Approximate values from a learned model (not simulated directly)

| compound | theory | E_c − E_F at the interface [eV] |
|---|---|---|
| BaO (001) with a Sb (0001) overlayer | ML-r2SCAN+rVV10 with HSE06 band edges | 2.17 |
| ZnF2 (110) with an Os (0001) overlayer | ML-r2SCAN+rVV10 with HSE06 band edges | 1.96 |
| Ni(111) on Li2O(111) (antifluorite structure) | ML-r2SCAN+rVV10 with HSE06 band edges | 5.03 |
| Hf-ended SrHfO3 (101) with an AgMg (110) overlayer | ML-r2SCAN+rVV10 with HSE06 band edges | 1.94 |
| ScN (001) with a Pt (111) overlayer | ML-r2SCAN+rVV10 with HSE06 band edges | 0.15 |
| Ta3N5 (011) with a Ni (001) overlayer | ML-r2SCAN+rVV10 with HSE06 band edges | 0.31 |
| BiOCl (001) with a Pd (001) overlayer | ML-r2SCAN+rVV10 with HSE06 band edges | 0.13 |
| Au(001) on Mg2SiO4(100) (olivine structure) | ML-r2SCAN+rVV10 with HSE06 band edges | 4.21 |
| ScN (001) with a CoAl (110) overlayer | ML-r2SCAN+rVV10 with HSE06 band edges | -0.11 |
| β-gallia-structured Ga2O3 (010) with a Cr (110) overlayer | ML-r2SCAN+rVV10 with HSE06 band edges | 0.50 |
| BeO (11−20) with a Hf (0001) overlayer | ML-r2SCAN+rVV10 with HSE06 band edges | 4.54 |
| NaCl (001) with an Al (001) overlayer | ML-r2SCAN+rVV10 with HSE06 band edges | 3.25 |
| Bi(0001) on Li-ended LiAlO2(101) (γ-LiAlO2 structure) | ML-r2SCAN+rVV10 with HSE06 band edges | 3.41 |
| Nb(110) on Sr-ended SrZrO3(101) (orthorhombic perovskite structure) | ML-r2SCAN+rVV10 with HSE06 band edges | 0.84 |
| SrF2 (110) with a Pb (111) overlayer | ML-r2SCAN+rVV10 with HSE06 band edges | 3.95 |
| HfGeO4 (112) with an Al3Sc (111) overlayer | ML-r2SCAN+rVV10 with HSE06 band edges | 2.14 |
| KBr (110) with a Sb (0001) overlayer | ML-r2SCAN+rVV10 with HSE06 band edges | 3.03 |
| MgAl2O4 (001) with a Pb (001) overlayer | ML-r2SCAN+rVV10 with HSE06 band edges | 3.19 |
| GaN (11−20) with a Zn (0001) overlayer | ML-r2SCAN+rVV10 with HSE06 band edges | 1.09 |
| La(001) on BaO-ended BaZrO3(001) (cubic perovskite structure) | ML-r2SCAN+rVV10 with HSE06 band edges | 0.28 |
| NaTaO3 (120) with a Rh (001) overlayer | ML-r2SCAN+rVV10 with HSE06 band edges | 0.75 |
| ZnO (11−20) with a Na (110) overlayer | ML-r2SCAN+rVV10 with HSE06 band edges | -0.41 |
| Pd(111) on HfSiO4(101) (zircon structure) | ML-r2SCAN+rVV10 with HSE06 band edges | 4.53 |
| LaScO3 (010) with an AgMg (110) overlayer | ML-r2SCAN+rVV10 with HSE06 band edges | 2.33 |